At the ML-r2SCAN with HSE06 band edges level, Cd incorporated on the In sublattice in rhombohedral ordered In1.5Al0.5O3 in #148 (in the growth that favours it most) (remark: further charges may be stable) shows a defect formation energy at mid-gap of 1.4 eV.
According to ML-r2SCAN with HSE06 band edges, Ti incorporated on the Ta sublattice in monoclinic RbTaO3 in #12 (in the growth that favours it most) (remark: further charges may be stable) has a defect formation energy at mid-gap of 0.2 eV.
At the ML-r2SCAN with HSE06 band edges level, N incorporated on the O sublattice in orthorhombic La3InO6 in #36 (in the growth that favours it most) (remark: further charges may be stable) shows a defect formation energy at mid-gap of 2.6 eV.
According to ML-r2SCAN with HSE06 band edges, Sb incorporated on the Ge sublattice in tetragonal ZrGeO4 in #88 (in the growth that favours it most) (remark: further charges may be stable) has a defect formation energy at mid-gap of 0.4 eV.
At the ML-r2SCAN with HSE06 band edges level, the Hf self-interstitial in monoclinic Ba2Hf3O8 in #12 (in the growth that favours it most) (remark: further charges may be stable) shows a defect formation energy at mid-gap of -1.7 eV.
According to ML-r2SCAN+rVV10 with HSE06 band edges, interstitial H in Mg2Cd2Te3Se in C2 (in the growth that favours it most) (remark: further charges may be stable) has a defect formation energy at mid-gap of 1.9 eV.
According to ML-r2SCAN with HSE06 band edges, Sb incorporated on the Ge sublattice in monoclinic CaGe4O9 in #5 (in the growth that favours it most) (remark: further charges may be stable) has a defect formation energy at mid-gap of -0.1 eV.
At the ML-r2SCAN with HSE06 band edges level, N incorporated on the O sublattice in triclinic Ba8Al10O5(BO3)12 in #2 (in the growth that favours it most) (remark: further charges may be stable) shows a defect formation energy at mid-gap of 2.2 eV.
At the ML model of the study of a defect (r2SCAN, against HSE06's band edges) level, interstitial Al in cubic ordered In0.75Ga1.25O3 in #230 (remark: further charges may be stable) shows a mid-gap defect formation energy in the most favourable chemical-potential limit of -0.9 eV.
According to ML-r2SCAN with HSE06 band edges, Al on Ga's site in Ga3Al5N8 in I-43m (in the growth that favours it most) (remark: further charges may be stable) has a defect formation energy at mid-gap of -0.1 eV.
According to an ML model of the study of a defect (r2SCAN+rVV10, against HSE06's band edges), interstitial Mg in orthorhombic Sn2S3 in #62 (remark: further charges may be stable) has a mid-gap defect formation energy in the most favourable chemical-potential limit of 1.5 eV.
At the ML-r2SCAN with HSE06 band edges level, F incorporated on the Se sublattice in monoclinic ordered Sc2Se0.5S2.5 in #12 (in the growth that favours it most) (remark: further charges may be stable) shows a defect formation energy at mid-gap of 0.5 eV.
At the ML model of the study of a defect (r2SCAN, against HSE06's band edges) level, interstitial S in trigonal La2O3 in #164 (remark: further charges may be stable) shows a mid-gap defect formation energy in the most favourable chemical-potential limit of 3.3 eV.
According to ML-r2SCAN with HSE06 band edges, Co incorporated on the O sublattice in orthorhombic YScO3 in #62 (in the growth that favours it most) (remark: further charges may be stable) has a defect formation energy at mid-gap of 3.1 eV.
According to ML-r2SCAN+rVV10 with HSE06 band edges, interstitial H in monoclinic SrPTe3 in #14 (in the growth that favours it most) (remark: further charges may be stable) has a defect formation energy at mid-gap of 1.7 eV.
At the ML-r2SCAN+rVV10 with HSE06 band edges level, Fe on Ga's site in Ga6Si2GeS3 in I-42d (in the growth that favours it most) (remark: further charges may be stable) shows a defect formation energy at mid-gap of 2.0 eV.
According to ML-r2SCAN with HSE06 band edges, Na on Ir's site in Na2PtIr2S6 in C2/m (in the growth that favours it most) (remark: further charges may be stable) has a defect formation energy at mid-gap of 1.7 eV.
According to an ML model of the study of a defect (r2SCAN, against HSE06's band edges), interstitial Se in cubic InAs in #216 (remark: further charges may be stable) has a mid-gap defect formation energy in the most favourable chemical-potential limit of 2.1 eV.
According to ML-r2SCAN with HSE06 band edges, interstitial H in monoclinic Cu2ZnSnTe2S2 in #5 (in the growth that favours it most) (remark: further charges may be stable) has a defect formation energy at mid-gap of 1.5 eV.
According to ML-r2SCAN with HSE06 band edges, the O self-interstitial in tetragonal SrMoO4 in #88 (in the growth that favours it most) (remark: further charges may be stable) has a defect formation energy at mid-gap of 2.6 eV.
According to ML-r2SCAN+rVV10 with HSE06 band edges, Si incorporated on the vanadium sublattice in monoclinic V2O3(SeO3)2 in #14 (in the growth that favours it most) (remark: further charges may be stable) has a defect formation energy at mid-gap of 2.3 eV.
According to ML-r2SCAN with HSE06 band edges, C incorporated on the S sublattice in monoclinic AlZnAg4SbP2S8 in #6 (in the growth that favours it most) (remark: further charges may be stable) has a defect formation energy at mid-gap of 3.2 eV.
At the ML-r2SCAN with HSE06 band edges level, Se on N's site in La3ONSe2 in C2/m (in the growth that favours it most) (remark: further charges may be stable) shows a defect formation energy at mid-gap of 0.7 eV.
According to an ML model of the study of a defect (r2SCAN, against HSE06's band edges), interstitial H in cubic Si(CN2)2 in #224 (remark: further charges may be stable) has a mid-gap defect formation energy in the most favourable chemical-potential limit of 1.9 eV.